Estimates for ideal, clean interfaces

surrogate r²SCAN+rVV10 run on rhombohedral Pt3Te4(0001) on hexagonal WC(10-10) finished: ideal work of separation (W_sep) = 1.02 J/m²
surrogate r²SCAN+rVV10 run on I4/m Ti4O5(001) on P-62m Pt2Ge(10-11) finished: ideal work of separation (W_sep) = 2.55 J/m²
surrogate r²SCAN+rVV10 run on cubic Ag(111) on cubic Nb(100) finished: ideal work of separation (W_sep) = 2.65 J/m²
surrogate r²SCAN+rVV10 run on Fd-3m C(111) on R-3 SbI3(0001) finished: ideal work of separation (W_sep) = 0.53 J/m²
surrogate r²SCAN+rVV10 run on P6/mmm TaB2(10-11) on P-6m2 LiPd(0001) finished: ideal work of separation (W_sep) = 2.84 J/m²
surrogate r²SCAN+rVV10 run on hexagonal Si3N4(10-10) on cubic PbTiO3(100) finished: ideal work of separation (W_sep) = 2.42 J/m²
surrogate r²SCAN+rVV10 run on tetragonal V8N(110) on tetragonal CoPt(100) finished: ideal work of separation (W_sep) = 5.24 J/m²
surrogate r²SCAN+rVV10 run on TiN(001) on Nb2C(01−11) (anti-CdI2 structure) (remark: this method has passed no lab check, and failed one on pairs that react) finished: separation work = 2.9 J/m²